Values estimated by a neural network for known or invented materials

Task: estimate the ML-HSE06, on the structure from r2SCAN+rVV10 result for SrHg<sub>5</sub>P<sub>6</sub>Se<sub>18</sub> (space group Pc, #7).
Answer: high-frequency dielectric constant (HSE06) 7.16